{"compound": "ScPt6Mg intermetallic", "space_group": "Fm-3m", "system": "(100)-oriented surface", "method": "ML-DFT-r2SCAN", "surface energy [J/m²]": 2.06}
{"compound": "potassium gold bromide (KAuBr3)", "space_group": "Pm-3m", "system": "(110)-oriented surface", "method": "ML-r2SCAN+rVV10", "surface energy [J/m²]": 0.24}